| compound | space group | functional | result |
|---|---|---|---|
| monolayer PdSe2 on Sb(01-12) | - | ML-r2SCAN+rVV10 | unrelaxed separation energy per unit area 0.36 J m-2 |
| trigonal MnFe4F14 | P321 | ML-r2SCAN+U | bulk modulus 42.1 GPa |